A fitted model's guesses for real and hypothetical materials (not first-principles results)

When La1 Ni3 Si2 in No. 194 is calculated with ML-r2SCAN meta-GGA, the T_lum (film thickness 10 nm) is 34 %.

We ran ML-r2SCAN meta-GGA on Co2 La4 Mg3 Pd1 in No. 129 and found that its largest local moment is 1.3 μB.

When Co2 O6 Sb1 Tl3 in No. 12 (temp. 300 K) is calculated with ML-r²SCAN+U, the median MFP of heat-carrying phonons is 7 nm.

We ran ML-r2SCAN meta-GGA on Ga1 Hf2 V2 in No. 139 and found that its product of electrical resistivity ρ and carrier mean free path λ is 15 ×10⁻¹⁶ Ω m².

When C2 Ce1 Ru1 in No. 38 is calculated with ML-r2SCAN meta-GGA, the inverse volume compressibility is 152 GPa.

When BaZrSi3O9 in P-6c2 is calculated with ML-r2SCAN meta-GGA, the integrated intensity of the strongest infrared absorption band is 3462 km/mol.

When Al4 Ca2 Cu1 Zn3 in No. 115 is calculated with ML-r2SCAN meta-GGA, the imaginary dielectric function ε2 (interband only) at 1.5 eV is 13.

When La6 O12 Sb4 Te3 in No. 227 is calculated with ML-r²SCAN with spin–orbit coupling, the valence-band spin-splitting coefficient α is 0.000 eV Å.

We ran ML-r2SCAN meta-GGA on Cl1 I2 K1 in No. 9 and found that its band gap Eg neglecting spin-orbit coupling (r2SCAN) is 1.7 eV.

When B2 S6 Zn3 in No. 15 is calculated with ML-r2SCAN meta-GGA, the total infrared intensity is 4661 km/mol.

When Ag1 Co5 Ga3 In6 Ni2 in No. 1 is calculated with ML-r2SCAN meta-GGA, the imaginary dielectric function ε2 (interband only) at 1.25 eV is 32.

We ran ML-r2SCAN meta-GGA on η-carbide-type Zr4Rh2O and found that its absorptive part ε2 of the complex permittivity for 633 nm light is 17.